Machine-learning estimates for materials that may not exist (not simulated directly)

According to ML-HSE06 hybrid DFT, a-As8Sb18Te50S24 (remark: a learned potential made the glass) has a predicted energy gap excluding band tails of 1.4 eV.
According to ML-r2SCAN meta-GGA, S3 Se1 W2 (Cmc21, no. 36) has a conduction-band effective mass of 0.6 mₑ.
According to ML-r2SCAN meta-GGA, Cr2 Ge1 Mn1 Se6 (R3, no. 146) has an εs of 25.
According to ML-r2SCAN+rVV10 with HSE06 band edges, LaSb5O12(10-14) contacted by Nb2Se3(10-1) (remark: this method failed a lab check) has an electron Schottky barrier of 1.8 eV.